Estimated by a model fitted to DFT

When K on Zn's site next to interstitial N in InGaZnO4 in P2/m (an ordered alloy) is calculated with ML-HSE (remark: shallow levels aren't counted), the transition level above valence band (+1/0) is 1.59 eV.
We ran ML-predicted HSE on a nitrogen–silicon divacancy (VN–VSi) in beta-Si$_3$N$_4$ and found that its binding energy (positive if they attract) (v_N(+1) + v_Si(-1) → v_N–v_Si(0)) is 3.63 eV.
When B substituting for C next to Co in an interstitial position (B$_{\mathrm{C}}$–Co$_{\mathrm{i}}$) in 4H-SiC in P6$_3$mc, no. 186 is calculated with ML-predicted HSE, the binding energy (positive if they attract) (B_C(-1) + Co_i(+1) → B_C–Co_i(0)) is 1.09 eV.
When manganese at a substitutional site complexed with germanium at a substitutional site in diamond (carbon) is calculated with estimated HSE (remark: shallow levels aren't counted), the transition level above valence band (0/-1) is 4.33 eV.
We ran surrogate HSE on a vacant B site next to Mn in an interstitial position (Va$_{\mathrm{B}}$–Mn$_{\mathrm{i}}$) in hexagonal BN (remark: shallow levels aren't counted) and found that its transition level above valence band (+1/0) is 2.18 eV.
We ran surrogate HSE on La substituting for Hf next to Si substituting for Zr (LaHf–SiZr) in ordered Hf$_{0.5}$Zr$_{0.5}$O$_2$ in Pc, no. 7 (ordered arrangement of the alloy atoms) and found that its binding energy (positive if they attract) (La_Hf(-1) + Si_Zr(0) → La_Hf–Si_Zr(-1)) is 0.63 eV.
We ran ML-predicted HSE on Se substituting for As next to Si substituting for As (SeAs–SiAs) in zinc blende GaAs in F$\bar{4}$3m, no. 216 and found that its binding energy (positive if they attract) (between neutral defects) is 1.63 eV.
When Cd migration by the interstitial mechanism in Al2O3 in R-3c (corundum, charge +2) is calculated with estimated HSE, the migration barrier is 2.14 eV.
When Ba substituting for Zr next to Hf substituting for Zr (BaZr–HfZr) in monoclinic ZrO$_2$ in P2$_1$/c, no. 14 is calculated with ML-predicted HSE, the binding energy (positive if they attract) (Fermi level at the host's own trapped hole's level) is -0.06 eV.
When Cl migration by the vacancy mechanism in Y2O3 in Ia-3 (bixbyite, on O's site, paired with a vacancy of O, charge +3) is calculated with ML-estimated r²SCAN, the migration barrier is 1.7 eV.
When Li in an interstitial position next to Ni in an interstitial position (Li$_{\mathrm{i}}$–Ni$_{\mathrm{i}}$) in monoclinic HfO$_2$ is calculated with estimated HSE (remark: shallow levels aren't counted), the transition level above valence band (+3/+2) is 2.12 eV.
When C substituting for Sn next to C in an interstitial position (C$_{\mathrm{Sn}}$–C$_{\mathrm{i}}$) in α-SnO in P4/nmm, no. 129 is calculated with ML-HSE, the binding energy (positive if they attract) (Fermi level at the valence band's top) is 1.88 eV.
We ran surrogate HSE on Na substituting for In next to P substituting for Ga (NaIn–PGa) in CuAu-I ordered In$_{0.5}$Ga$_{0.5}$As (ordered arrangement of the alloy atoms) and found that its binding energy (positive if they attract) (Na_In(-2) + P_Ga(+2) → Na_In–P_Ga(0)) is 1.21 eV.
We ran ML-estimated HSE on C substituting for Si next to Li in an interstitial position (C$_{\mathrm{Si}}$–Li$_{\mathrm{i}}$) in zinc blende Si$_{0.5}$Ge$_{0.5}$ in F$\bar{4}$3m, no. 216 (ordered arrangement of the alloy atoms) and found that its binding energy (positive if they attract) (C_Si(0) + Li_i(+1) → C_Si–Li_i(+1)) is -0.06 eV.
When Ga on Cd's site next to N on Te's site in zinc-blende CdTe in F-43m is calculated with estimated HSE, the binding energy (positive if they attract) (Ga_Cd(+1) + N_Te(-1) → Ga_Cd–N_Te(0)) is 0.36 eV.
We ran ML-estimated HSE on Fe in an interstitial position next to O in an interstitial position (Fe$_{\mathrm{i}}$–O$_{\mathrm{i}}$) in diamond-cubic Ge in Fd$\bar{3}$m, no. 227 and found that its binding energy (positive if they attract) (Fe_i(0) + O_i(0) → Fe_i–O_i(0)) is 0.4 eV.
We ran surrogate HSE on substitutional Pd next to a Si self-interstitial (Pd$_{\mathrm{Si}}$–Si$_{\mathrm{i}}$) in diamond cubic Si and found that its binding energy (positive if they attract) (Fermi level at mid-gap) is 2.3 eV.
When Br substituting for S next to Si substituting for S (BrS–SiS) in 2H-MoS$_2$ in P6$_3$/mmc, no. 194 is calculated with estimated HSE (remark: shallow levels aren't counted), the transition level above valence band (+1/0) is 0.36 eV.
When Ga substituting for In next to Na substituting for In (GaIn–NaIn) in bixbyite In$_2$O$_3$ in Ia$\bar{3}$, no. 206 is calculated with surrogate HSE (remark: shallow levels aren't counted), the transition level above valence band (-1/-2) is 1.31 eV.
When the F–vacancy pair moving on the O sublattice in α-quartz SiO$_2$ (q=+3) is calculated with estimated r²SCAN, the migration barrier is 3.16 eV.
We ran ML-predicted HSE on Cu on Ga's site next to Sn on Ga's site in beta-Ga2O3 in C2/m and found that its binding energy (positive if they attract) (Cu_Ga(-2) + Sn_Ga(+1) → Cu_Ga–Sn_Ga(-1)) is 0.88 eV.
We ran surrogate HSE on B substituting for Mg next to Sb substituting for Mg (BMg–SbMg) in rock salt MgO and found that its binding energy (positive if they attract) (B_Mg(-1) + Sb_Mg(-1) → B_Mg–Sb_Mg(-2)) is 1.89 eV.
We ran estimated HSE on Be on Ga's site next to a vacancy of Ga in zinc-blende GaP in F-43m and found that its binding energy (positive if they attract) (Be_Ga(-1) + v_Ga(0) + h⁺ → Be_Ga–v_Ga(0)) is 0.8 eV.
We ran ML-predicted HSE on a N-on-Al antisite defect next to Fe in an interstitial position (N$_{\mathrm{Al}}$–Fe$_{\mathrm{i}}$) in w-AlN and found that its binding energy (positive if they attract) (N_Al(-2) + Fe_i(0) → N_Al–Fe_i(-2)) is 3.52 eV.